At the ML-r²SCAN+rVV10 level, rhombohedral La8P3SeTe4 (space group R-3m) shows a wavelength of the dip in R(λ) of 716 nm.
According to ML-r2SCAN, tetragonal AuCuPtPd (space group P4mm) has a wavelength of the dip in R(λ) of 505 nm.
At the ML-r2SCAN level, rhombohedral Zn3RuMo2 (space group R-3m) shows a wavelength of the dip in R(λ) of 551 nm.
According to ML-r2SCAN, YRh2Ga5 (space group Immm) has a wavelength of the dip in R(λ) of 510 nm.
According to ML-r2SCAN, tetragonal Al9Mg4HoY5Ca5 (space group P-4m2) has a wavelength of the dip in R(λ) of 514 nm.
At the ML-r2SCAN level, orthorhombic PdIr2Zn8Sc3La6 (space group Amm2) shows a wavelength of the dip in R(λ) of 491 nm.
At the ML-r2SCAN level, tetragonal PdRu2La5 (space group I4/mcm) shows a wavelength of the dip in R(λ) of 466 nm.
At the ML-r2SCAN level, tetragonal CuLaON (space group P4/nmm) shows a wavelength of the dip in R(λ) of 587 nm.
According to ML-r2SCAN, cubic InBaSi (space group P213) has a wavelength of the dip in R(λ) of 575 nm.
According to ML-r2SCAN, tetragonal Rh4YSi6 (space group I-42m) has a wavelength of the dip in R(λ) of 698 nm.
At the ML-r2SCAN level, tetragonal AlInTi2 (space group P4/mmm) shows a wavelength of the dip in R(λ) of 482 nm.
At the ML-r2SCAN level, tetragonal Al2GeZn2 (space group P4/mbm) shows a wavelength of the dip in R(λ) of 585 nm.
At the ML-r2SCAN level, Cr8As3Se4O (space group R-3m) shows a wavelength of the dip in R(λ) of 499 nm.
According to ML-r2SCAN, tetragonal AlCu3Sc2 (space group P4mm) has a wavelength of the dip in R(λ) of 463 nm.
At the ML-r2SCAN level, Ag5Au6Al (space group Cmmm) shows a wavelength of the dip in R(λ) of 426 nm.
According to ML-r2SCAN, rhombohedral Pt9Ca2Sr (space group R-3m) has a wavelength of the dip in R(λ) of 512 nm.
At the ML-r2SCAN level, tetragonal Co4Ca2As3O2 (space group I4/mmm) shows a wavelength of the dip in R(λ) of 463 nm.
At the ML-r2SCAN level, tetragonal In2Au2Ag3 (space group I4mm) shows a wavelength of the dip in R(λ) of 557 nm.
According to ML-r2SCAN, tetragonal Al6AgBa (space group P4/mmm) has a wavelength of the dip in R(λ) of 697 nm.
At the ML-r2SCAN level, monoclinic PdInZn6Sr2 (space group C2/m) shows a wavelength of the dip in R(λ) of 527 nm.
At the ML-r2SCAN level, Y4Lu4Ni4Ge4O3 (space group P4/mmm) shows a wavelength of the dip in R(λ) of 487 nm.
At the ML-r2SCAN level, GaCu4Ni2Pb (space group R3m) shows a wavelength of the dip in R(λ) of 517 nm.
At the ML-r2SCAN level, trigonal Si2Rh3Ca (space group P-3m1) shows a wavelength of the dip in R(λ) of 532 nm.
At the ML-r2SCAN level, orthorhombic Ru5Ta2Si (space group Pbam) shows a wavelength of the dip in R(λ) of 691 nm.
According to ML-r2SCAN, GaNb4Te8 (space group F-43m) has a wavelength of the dip in R(λ) of 526 nm.
At the ML-r2SCAN level, hexagonal SnRhY (space group P-62m) shows a wavelength of the dip in R(λ) of 682 nm.
At the ML-r2SCAN level, orthorhombic Zr2LaYN4 (space group Imma) shows a wavelength of the dip in R(λ) of 533 nm.
At the ML-r2SCAN level, hexagonal Cd3Pt2Sc (space group P6/mmm) shows a wavelength of the dip in R(λ) of 480 nm.
At the ML-r2SCAN level, tetragonal Ru5Fe2MnTa2 (space group P4/mbm) shows a wavelength of the dip in R(λ) of 534 nm.
According to ML-r2SCAN, tetragonal Rh4MgLa2Si3 (space group P-4m2) has a wavelength of the dip in R(λ) of 622 nm.
At the ML-r2SCAN level, orthorhombic Pd3CaLa (space group Cmcm) shows a wavelength of the dip in R(λ) of 531 nm.
According to ML-r2SCAN, cubic AlAgScY (space group F-43m) has a wavelength of the dip in R(λ) of 439 nm.